Estimates from a network trained on simulations for real and hypothetical materials

Mg2Rh2O5 (No. 55); ML-r²SCAN+rVV10; predicted energy band gap 1.29 eV
NiPdSb4 (Pca21); ML-r2SCAN; predicted energy band gap 0.00 eV